These calculated values have been blurred a little, so none is exact.

Question: For Zn in place of Al, Ga or In at the interface of In0.5Al0.5P on In0.5Ga0.5P(001) (0.78×10¹⁴ per cm²), what is the segregation energy (from the interior of In0.5Al0.5P) in approximate DFT (r2SCAN)? Answer: about -0.23 eV.
What does approximate DFT (r2SCAN) give for the segregation energy (from the interior of In0.25Ga0.75As) of the Mg-on-Ga or Mg-on-In substitutional defect at the interface of In$_{0.25}$Ga$_{0.75}$As on (001) GaAs (1.56×10¹⁴ per cm²)? 0.08 eV.
For the Bi-on-As or Bi-on-P substitutional defect at the interface of In$_{0.5}$Ga$_{0.5}$P on (001) GaAs (1.56×10¹⁴ per cm²), the approximate hybrid DFT (HSE06) segregation energy (from the interior of In0.5Ga0.5P) is -0.1 eV.
The approximate DFT (r2SCAN) data give the segregation energy (from the interior of Si) for In substituting for Ge or Si at the Si$_{0.75}$Ge$_{0.25}$/Si(001) heterointerface (0.84×10¹⁴ per cm²) (remark: the alloy is an ordered stand-in) as -0.07 eV.
If approximate hybrid DFT (HSE06) is used for Tl substituting for Ge or Si at the interface between Si$_{0.5}$Ge$_{0.5}$ and the Ge(001) substrate (1.55×10¹⁴ per cm²) (remark: the alloy is an ordered stand-in), the resulting segregation energy (from the interior of Si0.5Ge0.5) is about -0.24 eV.
The approximate hybrid DFT (HSE06) functional places the segregation energy (from the interior of InP) for Cu as an interstitial at the interface of In0.5Ga0.5As on InP(001) (1.43×10¹⁴ per cm²) at -0.03 eV.
The segregation energy (from the interior of Si) that approximate DFT (r2SCAN) assigns to the Li interstitial at the interface between Ge and the Si(110) substrate (0.8×10¹⁴ per cm²) is -0.1 eV.
